Surrogate-model predictions

chalcopyrite CaGeN2(110) with a cubic LaH2(111) overlayer / surrogate r2SCAN+rVV10 (remark: this method failed a lab check: work of separation) / work of separation 1.92 J m⁻²
Fm-3m LiBr(110) on F-43m InSb(100) / surrogate r2SCAN+rVV10 / work of separation 0.26 J m⁻²
Fdd2 Ag2O3(110) on P63/mmc WSe2(0001) / surrogate r2SCAN+rVV10 / work of separation 0.82 J m⁻²
hexagonal AuSn(0001) with a bcc Cr(111) overlayer / surrogate r2SCAN+rVV10 / work of separation 3.92 J m⁻²
C15 YNi2(111) with a cubic Ti2C(111) overlayer / surrogate r2SCAN+rVV10 / work of separation 3.71 J m⁻²
Pm-3m NiAl(110) on P-3m1 Ta2C(10-10) / surrogate r2SCAN+rVV10 / work of separation 4.32 J m⁻²
cubic RbAu(110) with a cubic ZrIr3(111) overlayer / surrogate r2SCAN+rVV10 (remark: this method failed a lab check: work of separation) / work of separation 1.58 J m⁻²
rhombohedral RbLuS2(0001) with an orthorhombic Ag3AsS4(010) overlayer / surrogate r2SCAN+rVV10 / work of separation 0.37 J m⁻²
I4/mcm Co2B(211) on Fm-3m Fe3Al(110) / surrogate r2SCAN+rVV10 / work of separation 4.47 J m⁻²
rock-salt NaI(100) with a rutile IrO2(110) overlayer / surrogate r2SCAN+rVV10 (remark: this method failed a lab check: work of separation) / work of separation 0.85 J m⁻²
Pm-3m LaZn(100) on F-43m BP(110) / surrogate r2SCAN+rVV10 (remark: this method failed a lab check: work of separation) / work of separation 2.39 J m⁻²
tetragonal GeO2(101) with a trigonal CaMg2As2(10-11) overlayer / surrogate r2SCAN+rVV10 / work of separation 1.02 J m⁻²
orthorhombic SrZrO3(010) with a rhombohedral RbDyO2(0001) overlayer / surrogate r2SCAN+rVV10 / work of separation 0.35 J m⁻²
half-Heusler NbFeSb(110) with a cubic HfB12(110) overlayer / surrogate r2SCAN+rVV10 (remark: this method failed a lab check: work of separation) / work of separation 3.73 J m⁻²
body-centered tetragonal In(110) with a cubic NdSe(100) overlayer / surrogate r2SCAN+rVV10 / work of separation 1.01 J m⁻²
P-3m1 Ta2C(10-10) on R-3m TlErS2(0001) / surrogate r2SCAN+rVV10 (remark: this method failed a lab check: work of separation) / work of separation 1.74 J m⁻²
cubic BeSe(110) with a hcp Os(0001) overlayer / surrogate r2SCAN+rVV10 (remark: this method failed a lab check: work of separation) / work of separation 1.67 J m⁻²
Ir(111) on Y-ended YB2(0001) (aluminium diboride structure) / surrogate r2SCAN+rVV10 (remark: this method has passed no lab check, and failed one on pairs that react) / work of separation 4.4 J m⁻²
hexagonal ZrNi3(10-10) with a hexagonal Ti2AlC(0001) overlayer / surrogate r2SCAN+rVV10 / work of separation 4.91 J m⁻²
cubic KCl(100) with a cubic MgSe2(100) overlayer / surrogate r2SCAN+rVV10 / work of separation 0.3 J m⁻²
Au(001) in contact with Zr-terminated SrZrO3(010) / surrogate r2SCAN+rVV10 (remark: this method failed a lab check: a work of adhesion's change between two substrates) / work of separation 1 J m⁻²
hexagonal AlN(10-10) with a rhombohedral BiAlO3(11-20) overlayer / surrogate r2SCAN+rVV10 / work of separation 2.53 J m⁻²
cubic Nb3Ge(100) with a hexagonal WB2(0001) overlayer / surrogate r2SCAN+rVV10 / work of separation 4.87 J m⁻²
hexagonal CuS(0001) with a cubic Fe(100) overlayer / surrogate r2SCAN+rVV10 / work of separation 3.21 J m⁻²